Output of a DFT surrogate for possibly hypothetical materials (not simulated directly).

We ran ML-r2SCAN+rVV10 on ZrS3 monolayer in contact with Re(10-10) and found that its unrelaxed interfacial cleavage energy is 4.91 J m-2.

When the (130) surface of CsWReO7 (Cmc21) is calculated with ML-r2SCAN+U+rVV10, the surface energy γ is 0.47 J m-2.

We ran ML-r2SCAN+U on Gd9TcMo2O21 (Pnma) and found that its E_form is -3.31 eV per atom.

When Zr_Y in Y2O3 (C2/m) is calculated with ML-r2SCAN with HSE06 band edges (remark: further charges may be stable), the E(0/-1) - E_VBM is 5.22 eV.